None of the values below was calculated or measured; each is a machine-learned estimate of what the named method would yield. Some random noise has been added.

For molybdenum disilicide-type WSi2(101) coated with W(110), with 1.2e15 C atoms per square centimetre at the boundary (remark: this method has passed no lab check, and failed one on pairs that react), we find the surrogate r2SCAN+rVV10 relaxed separation energy per unit area to be 2.9 J/m2.
In surrogate HSE06, the binding energy (cost of moving the two defects far apart, all species neutral) associated with the Mo-on-Sn substitution and the Zr_i defect side by side in SnO (P4/nmm) is 0.29 eV.
With the surrogate HSE06 functional, the pairwise binding energy for the nearest-neighbour configuration of one Mn atom in an interstitial position and one Ag atom in an interstitial position in θ-Al2O3 (remark: all defects neutral) works out to about 0.48 eV.
What does surrogate HSE06 give for the neutral-pair binding energy of one Zn atom in place of a host Ga atom and a vacancy on the Ga sublattice on neighbouring sites in In0.5Ga0.5As, with In and Ga in alternate (001) planes (the real alloy is mostly random)? 0.20 eV.
Evaluating the association energy (energy released on pairing, with all species neutral) for Sc2O3 with a single Ga atom replacing Sc sitting right next to Be occupying one Sc site with surrogate HSE06 gives about 0.2 eV.
When a film of Au(111) on Sc2O3(110) (bixbyite structure) with 0.33 ML of Cl at the interface (remark: this method failed a lab check: a work of adhesion's change between two substrates) is treated with surrogate r2SCAN+rVV10, the impurity-modified work of separation is 0.7 J/m2.
Estimated neutral-pair binding energy for C occupying one S site adjacent to La occupying one Zn site in ZnS (F-43m) (surrogate HSE06): 3.5 eV.
For Pt at an interstitial site at the plane of contact between Ta5Si3 (relaxed from COD 1528331) and Si(111) (remark: an idealized interface), the best-site segregation energy (interface minus semiconductor interior) at the surrogate r2SCAN level of theory is about -2.36 eV.
Estimated association energy (energy released on pairing, with all species neutral) for the N interstitial directly beside a single Zr interstitial in GaP (surrogate HSE06): about 2.8 eV.
Note on Ba on the Si sublattice in the first coordination shell of Al occupying one Si site in SiGe (F-43m): neutral-pair binding energy (positive when the pair is more stable than its separate neutral parts) with surrogate HSE06 is 0.4 eV.
As for silicon with As occupying one Si site sitting right next to substitutional Ca on the Si site, the pair dissociation energy (energy needed to split the neutral pair into isolated neutral defects) with surrogate HSE06 comes out at 2.1 eV.
The entry for one B atom in an interstitial position added to a vacancy decorated with one B on adjacent substitutional sites in germanium records the surrogate HSE06 interstitial binding energy (relative to the existing neutral cluster and a distant neutral interstitial, positive if bound) as about 5.5 eV.
Note on an overlayer of Au(001) on spinel-type MgGa2O4(001) with F at 11.6 atoms per nm² at the buried interface (remark: not checked against measurements): relaxed film-substrate work of separation with surrogate r2SCAN is about 0.8 J/m².
